Machine-learning estimates, not calculations

| formula | space group | system | method | remark | result |
|---|---|---|---|---|---|
| monoclinic HfO2 | P21/c | Ti on the Hf site beside substitutional P on the O sublattice | ML-predicted HSE06 | shallow levels aren't counted | -1/-2 level relative to the VBM 4.32 eV |
| 4H-SiC | P63mc | Ge on Si's site next to Ta on Si's site | ML-predicted HSE06 | - | Fermi-level-dependent binding energy at the conduction band's bottom -0.05 eV |
| θ-Al2O3 | C2/m | one Na atom in place of a host Al atom adjacent to the V_O defect | ML-predicted HSE06 | - | neutral complex dissociation energy 7.43 eV |
| diamond cubic Si | Fd-3m | extra, interstitial Li atom paired with interstitial Li | ML-predicted HSE06 | shallow levels aren't counted | transition level above valence band (+2/0) 0.96 eV |
| monoclinic ZrO2 | P21/c | one F atom in an interstitial position directly beside Mo on the Zr sublattice | ML-estimated HSE06 | - | charge-conserving binding energy for Mo_Zr(+2) + F_i(-1) → Mo_Zr–F_i(+1) 0.59 eV |